Estimates from a network trained on simulations for known or invented materials (not calculations):

- PtNi<sub>2</sub>Y<sub>2</sub> (Immm): ML-r2SCAN plasma energy 3.79 eV
- In<sub>2</sub>AgLa<sub>8</sub> (Immm): ML-r2SCAN plasma energy 2.35 eV
- Sn<sub>5</sub>Mn<sub>2</sub>Al<sub>4</sub> (P2/m): ML-r2SCAN plasma energy 4.24 eV
- FeHfGe<sub>2</sub> (Pbam): ML-r2SCAN unscreened plasma frequency ω<sub>p</sub> from the r²SCAN functional 1.99 eV
- Li<sub>4</sub>CuRh<sub>2</sub> (R-3m): ML-r2SCAN plasma energy 4.95 eV
- GaPdSc<sub>4</sub> (I422): ML-r2SCAN plasma energy 2.35 eV
- HfCrSn2 (Pmmm): ML-r2SCAN plasma energy 3.52 eV
- GaRh<sub>2</sub>Ge (Pmmn): ML-r2SCAN plasma energy 5.29 eV
- CuBaOSe (Cmme): ML-r2SCAN plasma energy 1.99 eV
- PtPdFe<sub>4</sub> (F-43m): ML-r2SCAN plasma energy 5.18 eV
- PdMg<sub>2</sub> (Pnma): ML-r2SCAN plasma energy 6.10 eV
- Ga<sub>3</sub>AgSc<sub>4</sub> (Pmm2): ML-r2SCAN plasma energy 3.17 eV
- Ta7Zn11Ga7FePt7 (Pmmm): ML-r2SCAN plasma energy 2.65 eV
- In<sub>2</sub>Zr (I4<sub>1</sub>/amd): ML-r2SCAN plasma energy 3.37 eV
- AlPbIr4As2 (P4/mmm): ML-r2SCAN plasma energy 4.70 eV
- Rh<sub>2</sub>Nb<sub>2</sub>ScHf (P4mm): ML-r2SCAN plasma energy 4.20 eV
- Ca4PdPt3 (P1): ML-r2SCAN plasma energy 2.32 eV
- IrCeSi (P-62m): ML-r2SCAN plasma energy 1.68 eV
- Li4Ag4In (C2221): ML-r2SCAN plasma energy 5.43 eV
- BaHo5Sc4Te13 (Pc): ML-r2SCAN unscreened plasma frequency ω<sub>p</sub> from the r²SCAN functional 1.67 eV
- Sn<sub>3</sub>ZnNa<sub>2</sub> (Cm): ML-r2SCAN plasma energy 2.38 eV
- Zn<sub>2</sub>NbZr<sub>2</sub> (P4/mbm): ML-r2SCAN plasma energy 3.25 eV
- Sc<sub>2</sub>V<sub>3</sub>C (P4<sub>1</sub>32): ML-r²SCAN, from the Fermi surface direction-averaged plasma frequency 1.42 eV
- Sb (Pm-3m): ML-r2SCAN plasma energy 9.91 eV
- ZnRh<sub>9</sub>W<sub>2</sub> (P4/mmm): ML-r2SCAN plasma energy 4.66 eV
- LiNd<sub>7</sub>Cu<sub>3</sub>Si<sub>15</sub>Ni<sub>7</sub> (C2/m): ML-r²SCAN, from the Fermi surface direction-averaged plasma frequency 3.38 eV
- WNb<sub>3</sub> (Immm): ML-r2SCAN plasma energy 7.55 eV
- Mn5Si3-type Y<sub>5</sub>Si<sub>3</sub>: ML-r2SCAN plasma energy 1.67 eV
- Ag3Ca8Co2MoPd (C2/m): ML-r2SCAN plasma energy 2.04 eV
- CuNiBaGe<sub>2</sub> (I-4m2): ML-r2SCAN plasma energy 4.64 eV
- Y<sub>4</sub>Si<sub>8</sub>PdRh<sub>3</sub> (Pmmm): ML-r2SCAN plasma energy 3.53 eV
- Ga<sub>3</sub>Zn<sub>2</sub>Zr<sub>3</sub>Ba<sub>4</sub> (P4/m): ML-r2SCAN plasma energy 1.90 eV